At the ML-r2SCAN meta-GGA level, crystalline Nb3VC4 on amorphous ZrO2 (remark: a learned potential made the glass) shows an unrelaxed W_sep of 1.57 J/m^2.
At the ML-r2SCAN meta-GGA level, SbW/amorphous HfO2, with 4.5 interfacial O atoms per nm² (remark: a learned potential made the glass) shows an unrelaxed W_sep of 1.76 J/m^2.
At the ML-r2SCAN meta-GGA level, LaRh/amorphous Al2O3 (remark: a learned potential made the glass) shows an unrelaxed W_sep of 2.33 J/m^2.
According to ML-r2SCAN meta-GGA, largely disordered Ca3Sc/amorphous HfO2 (remark: a learned potential made the glass) has an unrelaxed W_sep of 3.51 J/m^2.